amorphous SiO2/HfO2 gate stack with 50% Po–50% Ta oxide dipole layer / ML-r2SCAN meta-GGA (remark: a learned potential made the glass; this method failed a lab check; the HfO2 is largely crystalline) / Vth change -0.80 V
amorphous SiO2/HfO2 gate stack with 50% Mo–50% Ce oxide dipole layer / ML-r2SCAN meta-GGA (remark: a learned potential made the glass; this method failed a lab check; the HfO2 is largely crystalline) / Vth change -0.46 V
amorphous SiO2/HfO2 gate stack with 75% Ba–25% Mo oxide dipole layer / ML-r2SCAN meta-GGA (remark: a learned potential made the glass; this method failed a lab check; the HfO2 is largely crystalline) / Vth change -1.15 V
amorphous SiO2/HfO2 gate stack with 75% Sc–25% W oxide dipole layer / ML-r2SCAN meta-GGA (remark: a learned potential made the glass; this method failed a lab check; the HfO2 is largely crystalline) / Vth change -0.12 V
amorphous SiO2/HfO2 gate stack with 75% U–25% Dy oxide dipole layer / ML-r2SCAN meta-GGA (remark: a learned potential made the glass; this method failed a lab check; the HfO2 is largely crystalline) / Vth change -0.19 V
a-SiO2/tin oxide/a-HfO2 heterostructure with an interlayer cation sheet density of 3.6×10¹⁴ cm⁻² / ML-r2SCAN meta-GGA (remark: a learned potential made the glass; this method failed a lab check; the HfO2 is largely crystalline) / Vth change -0.02 V
amorphous SiO2/HfO2 with an oxide layer of Nb / ML-r2SCAN meta-GGA (remark: a learned potential made the glass; this method failed a lab check; the HfO2 is largely crystalline) / Vth change -0.24 V
amorphous SiO2/HfO2 gate stack with 75% Lu–25% Ca oxide dipole layer / ML-r2SCAN meta-GGA (remark: a learned potential made the glass; this method failed a lab check; the HfO2 is largely crystalline) / Vth change -0.42 V
amorphous SiO2/HfO2 with an oxide layer of 75% Li and 25% Ti / ML-r2SCAN meta-GGA (remark: a learned potential made the glass; this method failed a lab check; the HfO2 is largely crystalline) / Vth change -0.78 V
a-SiO2/zirconium oxide/a-HfO2 heterostructure with an interlayer cation sheet density of 3.6×10¹⁴ cm⁻² / ML-r2SCAN meta-GGA (remark: a learned potential made the glass; this method failed a lab check; the HfO2 is largely crystalline) / Vth change -0.09 V
amorphous SiO2/HfO2 gate stack with 75% Gd–25% La oxide dipole layer / ML-r2SCAN meta-GGA (remark: a learned potential made the glass; this method failed a lab check; the HfO2 is largely crystalline) / Vth change -0.51 V
amorphous SiO2/HfO2 gate stack with 50% Al–50% Mg oxide dipole layer / ML-r2SCAN meta-GGA (remark: a learned potential made the glass; this method failed a lab check; the HfO2 is largely crystalline) / Vth change -0.13 V
amorphous SiO2/HfO2 gate stack with 50% Mg–50% Te oxide dipole layer / ML-r2SCAN meta-GGA (remark: a learned potential made the glass; this method failed a lab check; the HfO2 is largely crystalline) / Vth change -0.52 V
a-SiO2/lead oxide/a-HfO2 heterostructure with an interlayer cation sheet density of 3.6×10¹⁴ cm⁻² / ML-r2SCAN meta-GGA (remark: a learned potential made the glass; this method failed a lab check; the HfO2 is largely crystalline) / Vth change -0.91 V
amorphous SiO2/HfO2 with an oxide layer of 50% Ga and 50% In, at 10.9×10¹⁴ cations/cm² / ML-r2SCAN meta-GGA (remark: a learned potential made the glass; this method failed a lab check; the HfO2 is largely crystalline) / Vth change -0.04 V
amorphous SiO2/HfO2 gate stack with 50% Lu–50% Pm oxide dipole layer / ML-r2SCAN meta-GGA (remark: a learned potential made the glass; this method failed a lab check; the HfO2 is largely crystalline) / Vth change -0.40 V